Surrogate-model predictions

## Hf2N2S(0001) with a LaMg2(111) overlayer
surrogate r²SCAN+rVV10 results
remark: this method failed a lab check: work of separation
separation work: 2 J/m²